Estimates only: a machine-learned model predicted what each named method would give, and no value below is a calculation or measurement. Some random noise has been added.

Modelling the Be_Ge substitutional defect sitting between the WNi4 film and the germanium (111) surface (remark: an idealized interface) with surrogate DFT (r2SCAN), one finds that the interfacial segregation energy (energy at the preferred interface site, taking the semiconductor interior as zero) is -1.10 eV.
Estimated interface segregation energy for selenium on a host lattice site at the junction of Er5Si3 and silicon (111) (remark: an idealized interface) (surrogate DFT (r2SCAN)): -4.1 eV.
What does surrogate DFT (r2SCAN) give for the segregation energy (final minus initial energy as the dopant leaves the semiconductor interior for the best interface site) of a single zinc atom replacing Si located at the silicon (111)/erbium (hcp) boundary (remark: an idealized interface)? -1.6 eV.
Surrogate hybrid DFT (HSE06) predicts the E_bind for neutral pair from neutral constituents (positive = bound) for a nearest-neighbor B_i–Nb_i pair in 3C-SiC (F-43m, No. 216) to be 1.96 eV.
We consider ruthenium (0001) bonded to lithium fluoride (001) (rock salt type) with 1.3e15 atoms/cm² of chlorine in between (remark: not checked against measurements), for which the surrogate DFT (r2SCAN) work of separation (relaxed, with the impurity staying on whichever surface gives the lower energy) is 0.1 J/m^2.
What does surrogate hybrid DFT (HSE06) give for the binding energy (energy cost of separating the pair) for neutral pair from neutral constituents of As on Al's site next to Zn on La's site in rhombohedral LaAlO3 (R-3c)? 4.55 eV.
For the molybdenum interstitial at the beryllium/germanium (111) interface (remark: an idealized interface), the surrogate DFT (r2SCAN) dopant segregation energy is -1.3 eV.
Surrogate hybrid DFT (HSE06) | the Sr_Ge–Fᵢ center in α-quartz GeO₂ (P3₁21) | E_bind (isolated defects minus complex) for neutral pair from neutral constituents | 2.04 eV
The surrogate hybrid DFT (HSE06) result for the association energy (positive means attraction) for neutral pair from neutral constituents of a complex of zirconium at an interstitial site and scandium at an interstitial site in diamond cubic silicon (Fd-3m) is about 1.4 eV.
Modelling the SSnV cluster in diamond-cubic germanium with surrogate hybrid DFT (HSE06), one finds that the total binding energy (fully separated minus clustered, neutral charge states throughout) is 2.6 eV.
This section concerns fluorine at an interstitial site trapped by a vacancy with one Se on neighbouring lattice sites in germanium (Ge), whose capture energy (drop in energy on adding one neutral interstitial to the neutral cluster) in surrogate hybrid DFT (HSE06) is 1.8 eV.
Modelling the vanadium interstitial paired with Cl replacing N in wurtzite GaN (P6$_3$mc, #186) with surrogate hybrid DFT (HSE06), one finds that the association energy (neutral pair from neutral constituents, positive if bound) is about 0.2 eV.
In the case of Fe on Ge's site next to interstitial Li in zinc-blende SiGe (F-43m, an ordered alloy), the complex binding energy for neutral pair from neutral constituents (positive means attraction) from surrogate hybrid DFT (HSE06) is 1.5 eV.
